Surrogate-model predictions for materials that may not exist:

[ML-r2SCAN0] perovskite dysprosium orthogallate (remark: without LO-TO splitting): top optical phonon = 700 cm⁻¹
[ML-r2SCAN+rVV10] Y3Se4 [I-43d] (remark: without LO-TO splitting): top optical phonon = 191 cm⁻¹